Machine-learning estimates, not calculations

[ML-predicted r²SCAN+rVV10] sodium (110)/titanium dioxide (110) (rutile structure) stack (remark: this method failed a lab check: a work of adhesion's change between two substrates): work of separation = 1.61 J/m²